# Machine-learning estimates for real and hypothetical materials (not simulated directly)

At the ML-r2SCAN+rVV10 level, melt-quenched amorphous ZnO-Ga$_2$O$_3$ (molar ratio 91.3:8.7) (remark: a learned potential made the glass) shows a density of 5.43 g/cm³.
According to ML-DFT-r2SCAN, the (103) facet of In$_2$ZrN$_2$ (indium zirconium nitride) (Immm) has a work function of 3.72 eV.
At the ML-r2SCAN+rVV10 level, the Si$_2$CO$_6$(001) surface (I4$_1$/a) shows an ionization potential of 8.04 eV.
According to ML-DFT-r2SCAN, a crystalline TaTiN$_2$ gate on a-SiO$_2$ (remark: a learned potential made the glass) has a unrelaxed work of separation of 0.42 J/m².
According to an ML model of the study of a defect (r2SCAN, against HSE06's band edges), a Fe interstitial (Fe$_{\mathrm{i}}$) in BaSrAlTaO$_6$ (F$\bar{4}$3m) (remark: further charges may be stable) has a defect's formation energy in mid-gap, under the growth that favours it of 4.03 eV.
At the ML-DFT-r2SCAN level, La$_2$YNi$_2$Rh$_{10}$W$_2$ (P6/mmm) shows a predicted band gap of 0.00 eV.
According to ML-DFT-PBEsol, the ordered Mg$_{0.5}$Zn$_{0.5}$S(11$\bar{2}$0) surface (P3m1) has an ionization potential of 6.35 eV.
At the ML-r2SCAN+rVV10 level, Ca3CdTe4 (R-3m) shows a shear modulus of 23.8 GPa.
At the ML-DFT-r2SCAN level, Er$_2$Sc intermetallic (I$\bar{4}$2m) shows a shear modulus of 28.1 GPa.
At the ML-r2SCAN+rVV10 level, melt-quenched amorphous TiO$_2$–Nb$_2$O$_5$ (85.1 mol% TiO$_2$, 14.9 mol% Nb$_2$O$_5$) (remark: a learned potential made the glass) shows a Young's modulus of 108 GPa.
At the ML-r2SCAN and r2SCAN+rVV10 level, Ce(H$_2$PO$_4$)$_2$·H$_2$O (P$\bar{1}$) shows a static permittivity of 8.4.
At the ML-DFT-r2SCAN level, BaDy$_2$PdO$_5$ (barium dysprosium palladium oxide) (Pm) (remark: without LO-TO splitting) shows a top optical phonon of 681 cm⁻¹.